Estimates for ideal, clean interfaces

With ML-estimated r²SCAN+rVV10, we obtain for Pnma MoGe₂(001) covered by P6₃/mmc Os(0001) a W_sep of 4.19 J/m^2.
Calculations on F4̄3m AlAs(111)A covered by P6₃mc CdS(101̄0) with ML-estimated r²SCAN+rVV10 yield a W_sep of 1.16 J/m^2.
Calculations on I4/mmm TaNi₂(001) covered by Fm3̄m Ir(100) with ML-estimated r²SCAN+rVV10 yield a W_sep of 5.56 J/m^2.
Calculations on Fd3̄m LuRh₂(100) covered by I4/mcm Hf₂Si(101) with ML-estimated r²SCAN+rVV10 yield a W_sep of 4.28 J/m^2.
With ML-estimated r²SCAN+rVV10, we obtain for Tl(0001) on TaN-ended TaN(10−11) (tungsten carbide structure) (remark: this method has passed no lab check, and failed one on pairs that react) a W_sep of 1.55 J/m^2.
With ML-estimated r²SCAN+rVV10, we obtain for P6/mmm LaZn₅(101̄0) covered by P6₃/mmc Ti₂AlC(0001) a W_sep of 3.4 J/m^2.
With ML-estimated r²SCAN+rVV10, we obtain for R3m BaTiO₃(112̄0) covered by Fm3̄m Au(100) (remark: this method failed a lab check: work of separation) a W_sep of 0.82 J/m^2.
With ML-estimated r²SCAN+rVV10, we obtain for P4₂/mmc PtS(100) covered by P6/mmm YSi₂(112̄0) (remark: this method failed a lab check: work of separation) a W_sep of 2.2 J/m^2.